These calculated values have been blurred a little, so none is exact

Compound  Symmetry  Case  Functional  Remark  Result
wurtzite GaN  P63mc  In_Ga-V_N pair  approximate HSE06  -  transition level above valence band (+3/+2) -0.26 eV
monoclinic HfO2  P21/c  nearest-neighbour pair of Sc at a site normally held by Hf and one Ba atom in place of a host Hf atom  approximate HSE06  -  complex binding energy, Ba_Hf(-2) + Sc_Hf(-1) → Ba_Hf–Sc_Hf(-3) 0.41 eV
cubic CaF2  -  empty Ca lattice site with a single Na atom replacing Ca as its nearest neighbour  approximate HSE06  Na_Ca–v_Ca(-3) may not be converged  association energy for Na_Ca(-1) + v_Ca(-2) → Na_Ca–v_Ca(-3) -1.13 eV
Co  P63/mmc  Si migration by the vacancy mechanism, hcp, on Co's site, paired with a vacancy of Co  approximate r2SCAN  -  hopping barrier for long-range diffusion (within the (0 0 1) plane) 0.78 eV
baddeleyite (ZrO2)  -  F on the O sublattice adjacent to Cl on the O sublattice  approximate HSE06  -  +4/+2 transition level relative to the CBM (downward) 4.84 eV
α-Al2O3  -  Ca_Al substitution beside a C_Al substitution  approximate HSE06  -  transition level for -2/-3 relative to the VBM 6.72 eV
Au  Fm-3m  Mn migration by the vacancy mechanism, fcc, on Au's site, paired with a vacancy of Au  approximate r2SCAN  -  hopping barrier for long-range diffusion (in all three dimensions) 0.62 eV
NiSi  Pnma  Zn migration by the vacancy mechanism, orthorhombic, on Ni's site, paired with a vacancy of Ni  approximate r2SCAN  -  diffusion barrier (along [0 1 0]) 1.95 eV
α-quartz SiO2  -  Mg_Si-H_i pair  approximate HSE06  the host may rearrange around Mg_Si–H_i(+1)  +1/0 thermodynamic level (from VBM) 1.03 eV
orthorhombic Si2N2O  -  complex of the P_Si substitutional defect and P on the Si sublattice at nearest-neighbour separation  approximate HSE06  -  binding energy in the neutral charge state 3.37 eV
C  Fd-3m  Sn substituting for C paired with Al at a site normally held by C at nearest-neighbour distance  approximate HSE06  -  binding energy when E_F lies at mid-gap -0.64 eV
alpha-SnO  P4/nmm  F on O's site next to K on Sn's site  approximate HSE06  -  defect-pair binding energy for F_O(+1) + K_Sn(-1) → F_O–K_Sn(0) 0.45 eV
h-BN  P63/mmc  nearest-neighbour pair of the B-on-N substitution and substitutional Si on the B site  approximate HSE06  -  transition level above valence band (0/-1) 3.46 eV
garnet Y3Al5O12  -  interstitial Br atoms in charge state +1  approximate r2SCAN  -  migration energy (in all three dimensions) 1.1 eV
bixbyite Y2O3  -  Al_Y-V_O pair  approximate HSE06  -  E(-1/-2) − E_VBM 5.57 eV
wurtzite AlN  P63mc  Ti_Al-Zr_Al complex  approximate HSE06  -  ε(0/-1) above the valence band maximum 5.08 eV
zinc-blende GaSb  -  Sb vacancy directly beside substitutional Te on the Sb site  approximate HSE06  the host may rearrange around Te_Sb–v_Sb(+2); Te_Sb–v_Sb(0) can rearrange into a lower defect; the host may rearrange around Te_Sb–v_Sb(0); Te_Sb–v_Sb can rearrange into a lower defect  +2/0 ionization level above the VBM 0.57 eV
zinc-blende GaP  F-43m  complex of a vacant P site and interstitial H  approximate HSE06  v_P–H_i(-2) can rearrange into a lower defect; v_P–H_i can rearrange into a lower defect  distance of the -1/-2 level below the conduction band 0.66 eV
germanium  -  nearest-neighbour pair of B occupying one Ge site and the Ga-on-Ge substitution  approximate HSE06  -  reaction energy gain for B_Ge(-1) + Ga_Ge(-1) → B_Ge–Ga_Ge(-2) -0.12 eV
cubic BAs  -  Be_B-V_As pair  approximate HSE06  Be_B–v_As can rearrange into a lower defect; v_As(0) can rearrange into a lower defect  binding energy (positive if they attract) (Fermi level at mid-gap) 1.33 eV
zinc-blende SiC  -  C substituting for Si as a nearest neighbour of Al at a site normally held by Si  approximate HSE06  -  binding energy for Al_Si(-1) + C_Si(0) → Al_Si–C_Si(-1) -0.02 eV
ZnO  P63mc  Al migration by the vacancy mechanism, wurtzite, on Zn's site, paired with a vacancy of Zn, charge -1  approximate r2SCAN  -  kinetic barrier to long-range diffusion (within the (0 0 1) plane) 1.63 eV
rutile SnO2  -  substitutional Ca on the Sn sublattice  approximate HSE06  -  energy of the 0/-1 transition above the valence band top 0.58 eV
crystalline InGaZnO4, with Ga and Zn ordered in rows  -  Si_Ga-V_In pair  approximate HSE06  Si_Ga–v_In(+2) can rearrange into a lower defect; the host may rearrange around Si_Ga–v_In(+2); a lower state of Si_Ga–v_In(+2) may be missing; Si_Ga–v_In(+1) can rearrange into a lower defect; the host may rearrange around Si_Ga–v_In(+1); Si_Ga–v_In can rearrange into a lower defect  (+2/+1) level measured from the valence band maximum -0.46 eV